Estimated by a model fitted to DFT

Crystal; Space group; System; Functional; Remark; Result
rutile germanium oxide; -; aluminum-manganese pair (Al_{Ge}–Mn_{Ge}); ML-predicted HSE; shallow levels aren't counted; (-1/-2) CTL below the CBM 0.79 eV
baddeleyite-type hafnium dioxide; -; nitrogen-cobalt pair (N_{O}–Co_{i}); ML-HSE; shallow levels aren't counted; (-1/-2) CTL above the VBM 5.27 eV
4H-carborundum; -; titanium-iron pair (Ti_{Si}–Fe_{i}); estimated HSE; -; association energy for (Ti_{Si}–Fe_{i})[-1] formed from Ti_{Si}[-1] + Fe_{i}[0] (positive = bound) 0.79 eV
CuAu-type InGaAs2; -; boron-fluorine pair (B_{In}–F_{As}), an ordered alloy; ML-HSE; -; association energy for neutral defects (positive = bound) 0.47 eV
hafnium zirconate; Pc, monoclinic; silver-tantalum pair (Ag_{Hf}–Ta_{Zr}), an ordered alloy; estimated HSE; -; association energy for neutral defects (positive = bound) 4.23 eV
lithium metatantalate; R3c, rhombohedral; diffusion of interstitial yttrium, rhombohedral, q=+3; ML-predicted r²SCAN; -; migration barrier 2.88 eV
calcium difluoride; Fm-3m, cubic; calcium-vacancy-assisted migration of calcium-site barium, fluorite-type, q=-2; surrogate r²SCAN; -; migration barrier 2.5 eV
theta-aluminium oxide; -; yttrium-manganese pair (Y_{Al}–Mn_{i}); estimated HSE; shallow levels aren't counted; (+1/0) CTL above the VBM 4.24 eV
beta-trisilicon tetranitride; P6_3/m, hexagonal; iron-magnesium pair (Fe_{Si}–Mg_{Si}); surrogate HSE; -; association energy for (Fe_{Si}–Mg_{Si})[-1] formed from Fe_{Si}[0] + Mg_{Si}[-1] (positive = bound) 0.74 eV
alpha-quartz SiO2; P3221; interstitial Cu next to interstitial Cu; ML-predicted HSE; shallow levels aren't counted; (+3/+2) CTL above the VBM 0.9 eV
magnesia; Fm-3m, cubic; lutetium-sulfur pair (Lu_{Mg}–S_{O}); ML-estimated HSE; -; association energy for EF = Ev + Eg/2 (positive = bound) -0.04 eV
yttrium trifluoride; Pnma, orthorhombic; diffusion of interstitial antimony, orthorhombic, q=+1; surrogate HSE; -; migration barrier 0.87 eV
hexagonal lanthanum(III) oxide; P-3m1, trigonal; calcium-nitrogen pair (Ca_{La}–N_{i}); surrogate HSE; -; association energy for EF = Ev + Eg/2 (positive = bound) 0.29 eV
dicopper oxide; Pn-3m, cubic; diffusion of interstitial tungsten, cuprite, q=+4; ML-predicted r²SCAN; -; migration barrier 1.28 eV
monoclinic zirconium oxide; -; indium-silicon pair (In_{Zr}–Si_{Zr}); ML-predicted HSE; shallow levels aren't counted; (+2/+1) CTL below the CBM 4.91 eV
zinc(II) selenide; F-43m, cubic; zinc-vacancy-assisted migration of zinc-site silver, zinc-blende, q=-2; ML-predicted r²SCAN; -; migration barrier 1.32 eV
hexagonal boron nitride; -; carbon-gallium pair (C_{N}–Ga_{B}); ML-predicted HSE; shallow levels aren't counted; (0/-1) CTL above the VBM 2.24 eV
zinc telluride; F-43m, cubic; diffusion of interstitial bromine, zinc-blende, q=+3; estimated r²SCAN; -; migration barrier 1.03 eV
zinc-blende gallium(III) phosphide; F-43m, cubic; magnesium-chromium pair (Mg_{Ga}–Cr_{i}); surrogate HSE; -; association energy for (Mg_{Ga}–Cr_{i})[-1] formed from Mg_{Ga}[-1] + Cr_{i}[0] (positive = bound) 0.24 eV
hexagonal gallium(III) nitride; -; arsenic-oxygen pair (As_{Ga}–O_{i}); ML-predicted HSE; shallow levels aren't counted; (+2/0) CTL above the VBM 1.55 eV
cubic indium sesquioxide; -; chromium-fluorine pair (Cr_{i}–F_{i}); surrogate HSE; -; association energy for EF = Ev + Eg/2 (positive = bound) 1.31 eV
wurtzite ZnO; P63mc; Zn on O's site next to interstitial H; estimated HSE; -; association energy for (Zn_{O}–H_{i})[+5] formed from Zn_{O}[+4] + H_{i}[+1] (positive = bound) -1.3 eV
diamond-cubic germanium; -; chlorine-lithium pair (Cl_{i}–Li_{i}); surrogate HSE; shallow levels aren't counted; (+1/0) CTL above the VBM 0.59 eV
monoclinic gallia; -; zinc-copper pair (Zn_{Ga}–Cu_{i}); estimated HSE; shallow levels aren't counted; (+1/0) CTL above the VBM 2.4 eV
rhombohedral perovskite lanthanum aluminum oxide; -; carbon-magnesium pair (C_{Al}–Mg_{La}); ML-predicted HSE; -; association energy for neutral defects (positive = bound) 5.08 eV
zircon (ZrSiO4); -; boron-sodium pair (B_{Si}–Na_{Zr}); estimated HSE; shallow levels aren't counted; (0/-1) CTL above the VBM 0.88 eV
2H-aluminium nitride; -; manganese-nickel pair (Mn_{Al}–Ni_{i}); ML-HSE; shallow levels aren't counted; (0/-1) CTL below the CBM 2.19 eV
C; Fd-3m; Se migration by the vacancy mechanism, diamond-cubic, on C's site, paired with a vacancy of C, charge -1; surrogate r²SCAN; -; migration barrier 8.59 eV
sinoite (disilicon dinitride oxide); -; lanthanum-oxygen pair (La_{Si}–O_{Si}); surrogate HSE; -; association energy for n-type limit, EF = Ec (positive = bound) -0.43 eV
tetragonal strontium titanium oxide; I4/mcm, tetragonal; carbon-silicon pair (C_{O}–Si_{Ti}); ML-HSE; -; association energy for Fermi level at the host's own trapped hole's level (positive = bound) 0.95 eV